Approximate values from a learned model (not simulated directly).

With ML-r2SCAN+rVV10 with HSE06 band edges, we obtain for the Hf(10-10)–single-layer WSSe (S side down) interface (remark: this method failed a lab check) a Schottky barrier height for electrons of 0.92 eV. Calculations on monolayer PbI2 on Sn(101) with ML-r2SCAN+rVV10 with HSE06 band edges (remark: this method failed a lab check) yield a Schottky barrier height for electrons of -0.08 eV. Calculations on monolayer phosphorene on Ti(10-11) with ML-r2SCAN+rVV10 with HSE06 band edges (remark: this method failed a lab check) yield a Schottky barrier height for electrons of 0.94 eV. With ML-r2SCAN+rVV10 with HSE06 band edges, we obtain for monolayer PdSe2 on Sb(01-12) (remark: this method failed a lab check) a Schottky barrier height for electrons of 0.74 eV. With ML-r2SCAN+rVV10 with HSE06 band edges, we obtain for monolayer MoSSe (S side down) on PdTe2 (remark: this method failed a lab check) a Schottky barrier height for electrons of 0.49 eV. Calculations on the Au(100)–single-layer PbI2 interface with ML-r2SCAN+rVV10 with HSE06 band edges (remark: this method failed a lab check) yield a Schottky barrier height for electrons of 0.24 eV. Calculations on the Co(0001)–single-layer phosphorene interface with ML-r2SCAN+rVV10 with HSE06 band edges (remark: this method failed a lab check) yield a Schottky barrier height for electrons of 0.57 eV. Calculations on the Au(100)–single-layer WSSe (S side down) interface with ML-r2SCAN+rVV10 with HSE06 band edges (remark: this method failed a lab check) yield a Schottky barrier height for electrons of 0.66 eV. Calculations on the Nb(110)–single-layer MoSSe (Se side down) interface with ML-r2SCAN+rVV10 with HSE06 band edges (remark: this method failed a lab check) yield a Schottky barrier height for electrons of 0.88 eV. Calculations on the Hf(10-10)–single-layer HfS2 interface with ML-r2SCAN+rVV10 with HSE06 band edges (remark: this method failed a lab check) yield a Schottky barrier height for electrons of 0.47 eV. With ML-r2SCAN+rVV10 with HSE06 band edges, we obtain for the Au(111)–single-layer SnS2 interface (remark: this method failed a lab check) a Schottky barrier height for electrons of 0.17 eV. Calculations on the TaS2–single-layer PtTe2 interface with ML-r2SCAN+rVV10 with HSE06 band edges (remark: this method failed a lab check) yield a Schottky barrier height for electrons of 1.05 eV.